Estimates from a network trained on simulations for real and hypothetical materials (not first-principles results)

K4Hf2AlF15 in P42/mnm, (110) surface, from the bulk band edges | ML-HSE | E_vac − E_CBM: 0.4 eV
Ge9O20Sb6 in P21 | ML-HSE | birefringence magnitude: 0.08
LaAg2Al5 in Immm | ML-r²SCAN | optical reflectivity R at 550 nm: 63 %
Ir5Nb in Cmmm | ML-r²SCAN | ε2 at 0.5 eV excluding the intraband (Drude) term: 108
Ba3Na4P4 in Immm, native phosphorus interstitial, in the growth that favours it most | ML-r2SCAN+rVV10 with HSE06 band edges (remark: further charges may be stable) | formation energy in the -1 charge state with the Fermi level at the valence band maximum: 2.0 eV
Al2C3O6 in R3c | ML-r²SCAN | energy of cohesion: 6.2 eV atom⁻¹
C6H6Br3N in P21/m, at 300 K | ML-r²SCAN | isochoric volumetric heat capacity: 1.4 MJ/(m³ K)
HfIr2ScTi in I-4m2 | ML-r²SCAN | elastic anisotropy index Aᵁ: 1.0